crystal  symmetry  theory  CIELAB lightness
Pb₂Y₄C  I4/mmm  ML-r2SCAN meta-GGA  72.9
MgZnCu₆  Pmm2  ML-r2SCAN meta-GGA  92.5